Surrogate-model predictions

compound, space group, system, theory, result
monoclinic hafnium oxide, P21/c, substitutional Zr on the Hf site adjacent to Co at an interstitial site (Zr_Hf–Co_i), estimated HSE06, binding energy (positive means attraction) for neutral defects 0.08 eV
θ-Al2O3, C2/m, F on O's site next to Nb on Al's site, surrogate HSE06, binding energy (positive means attraction) for (F_O–Nb_Al)[0] formed from F_O[+1] + Nb_Al[-1] 1.15 eV
C, Fd-3m, As on C's site next to interstitial K, ML-predicted HSE06, binding energy (positive means attraction) for (As_C–K_i)[-1] formed from As_C[0] + K_i[+1] + 2 e⁻ 1.61 eV
zinc-blende ZnSe, F-43m, vacancy of Se next to interstitial C, surrogate HSE06, binding energy (positive means attraction) for (V_Se–C_i)[0] formed from V_Se[0] + C_i[0] 1.71 eV
4H-silicon carbide, P63mc, substitutional Bi on the C site adjacent to substitutional O on the C site (Bi_C–O_C), ML-estimated HSE06, binding energy (positive means attraction) for neutral defects 1.65 eV
zircon-type ZrSiO4, -, substitutional Mg on the Si site adjacent to Ni at an interstitial site (Mg_Si–Ni_i), ML-HSE06, binding energy (positive means attraction) for neutral defects 5.65 eV
diamond cubic silicon, Fd-3m, C on a lattice site adjacent to Be at an interstitial site (C_Si–Be_i), ML-HSE06, "binding energy (positive means attraction) for p-type limit, E_F = E_v -0.11 eV"
Si2N2O (disilicon dinitride oxide), Cmc21, nitrogen divacancy (V_N–V_N), surrogate HSE06, binding energy (positive means attraction) for (V_N–V_N)[+1] formed from V_N[0] + V_N[+1] 0.82 eV